Neural-network predictions.

When the orthorhombic ScGe2 (010)/orthorhombic SnS (100) contact is calculated with ML-r2SCAN+rVV10 with HSE06 band edges (remark: this method failed a lab check), the E_F − E_v at the interface is 0.94 eV.
When the fcc Ag (110)/trigonal BaZnO2 (10-12) contact, coincidence cell 2 is calculated with ML-r2SCAN+rVV10 with HSE06 band edges (remark: this method failed a lab check), the E_F − E_v at the interface is 2.32 eV.
When the cubic YPd3 (110)/antifluorite Na2Te (111) contact is calculated with ML-r2SCAN+rVV10 with HSE06 band edges (remark: this method failed a lab check), the E_F − E_v at the interface is 2.10 eV.
When the orthorhombic Ni3B (011)/cubic CdSe (110) contact is calculated with ML-r2SCAN+rVV10 with HSE06 band edges (remark: this method failed a lab check), the E_F − E_v at the interface is 1.45 eV.
We ran ML-r2SCAN+rVV10 with HSE06 band edges on Pbcn W2C(101) on Aea2 Si2CN4(100) (remark: this method failed a lab check) and found that its E_F − E_v at the interface is 2.69 eV.
When P6/mmm La10Si8O3(10-10) on P42/mnm SnO2(100) is calculated with ML-r2SCAN+rVV10 with HSE06 band edges (remark: this method failed a lab check), the E_F − E_v at the interface is 3.46 eV.
We ran ML-r2SCAN+rVV10 with HSE06 band edges on Cmcm NiB(010) on Fm-3m HgF2(111) (remark: this method failed a lab check) and found that its E_F − E_v at the interface is 2.59 eV.
When the bcc W (100)/orthorhombic GeSe (100) contact is calculated with ML-r2SCAN+rVV10 with HSE06 band edges (remark: this method failed a lab check), the E_F − E_v at the interface is 0.98 eV.
We ran ML-r2SCAN+rVV10 with HSE06 band edges on Pnma NiGe(011) on R-3m RbLuS2(0001), fit 2 (remark: this method failed a lab check) and found that its E_F − E_v at the interface is 0.29 eV.
When the hexagonal PtSb (10-10)/TiO2 (100) (P42/mnm) contact is calculated with ML-r2SCAN+rVV10 with HSE06 band edges (remark: this method failed a lab check), the E_F − E_v at the interface is 2.89 eV.
When the cubic TbHg (100)/tetragonal BaHfN2 (001) contact, coincidence cell 2 is calculated with ML-r2SCAN+rVV10 with HSE06 band edges (remark: this method failed a lab check; 4f levels left out), the E_F − E_v at the interface is 2.05 eV.
When the TiSi2 (010) (Cmcm)/trigonal Te (10-10) contact is calculated with ML-r2SCAN+rVV10 with HSE06 band edges (remark: this method failed a lab check), the E_F − E_v at the interface is 0.10 eV.
We ran ML-r2SCAN+rVV10 with HSE06 band edges on the cubic NdSe (100)/hexagonal GaN (10-10) contact, coincidence cell 3 (remark: this method failed a lab check; 4f levels left out) and found that its E_F − E_v at the interface is 2.40 eV.
We ran ML-r2SCAN+rVV10 with HSE06 band edges on the trigonal Ti6O (0001)/trigonal MgBr2 (0001) contact (remark: this method failed a lab check) and found that its E_F − E_v at the interface is 4.76 eV.
When Pm-3m TbHg(110) on Fm-3m PbSe(111), fit 3 is calculated with ML-r2SCAN+rVV10 with HSE06 band edges (remark: this method failed a lab check; 4f levels left out), the E_F − E_v at the interface is 0.71 eV.
When the trigonal Co2AlSi2 (11-20)/thortveitite-type In2Si2O7 (010) contact is calculated with ML-r2SCAN+rVV10 with HSE06 band edges (remark: this method failed a lab check), the E_F − E_v at the interface is 3.89 eV.
When I4/mmm Pt2Si(100) on F-43m InAs(100) is calculated with ML-r2SCAN+rVV10 with HSE06 band edges (remark: this method failed a lab check), the E_F − E_v at the interface is 0.40 eV.
We ran ML-r2SCAN+rVV10 with HSE06 band edges on the tetragonal MnAl (201)/cubic MgSe2 (100) contact (remark: this method failed a lab check) and found that its E_F − E_v at the interface is 1.02 eV.
We ran ML-r2SCAN+rVV10 with HSE06 band edges on Im-3m W(111) on R-3c RhF3(01-12) (remark: this method failed a lab check) and found that its E_F − E_v at the interface is 1.78 eV.
We ran ML-r2SCAN+rVV10 with HSE06 band edges on the CsCl-type ThTe (100)/orthorhombic Si2N2O (010) contact (remark: this method failed a lab check) and found that its E_F − E_v at the interface is 3.44 eV.
When the pyrite-type PdAs2 (100)/cubic ZnS (110) contact, coincidence cell 3 is calculated with ML-r2SCAN+rVV10 with HSE06 band edges (remark: this method failed a lab check), the E_F − E_v at the interface is 1.62 eV.
We ran ML-r2SCAN+rVV10 with HSE06 band edges on the C40 TaGe2 (0001)/tetragonal BaHfN2 (001) contact (remark: this method failed a lab check) and found that its E_F − E_v at the interface is 1.69 eV.
We ran ML-r2SCAN+rVV10 with HSE06 band edges on the tetragonal YB4 (100)/antifluorite Na2Te (110) contact, coincidence cell 2 (remark: this method failed a lab check) and found that its E_F − E_v at the interface is 2.01 eV.
When Im-3m Ir3Ge7(110) on Cmc21 ZrGeTe4(010) is calculated with ML-r2SCAN+rVV10 with HSE06 band edges (remark: this method failed a lab check), the E_F − E_v at the interface is 0.23 eV.